BaCS2 (space group No. 12) by ML-HSE06 -> estimated bandgap energy 2.82 eV
AgNbO3/AgTaO3 on AgNbO3(001) by an ML model of a dielectric-dependent hybrid + SOC (remark: this method failed a lab check) -> ΔE_v (AgNbO3 relative to AgTaO3) 0.26 eV
Pt2Cu3Zn (space group Cmmm) by ML-r2SCAN -> modulus of rigidity (G) 65 GPa
MoBSe3 (space group R3m) by ML-HSE06 -> estimated bandgap energy 1.63 eV
GaLiS (space group No. 12) by ML-r2SCAN -> estimated bandgap energy 0.24 eV
PdRu2Hf3 (space group No. 123) by ML-r2SCAN -> modulus of rigidity (G) 71 GPa
Al(001) bonded to rock salt-structured SrO(001) by ML-r2SCAN+rVV10 with HSE06 band edges -> n-type Schottky barrier height 1.36 eV
Ac2Te3 (space group No. 62) by ML-r2SCAN -> modulus of rigidity (G) 22.4 GPa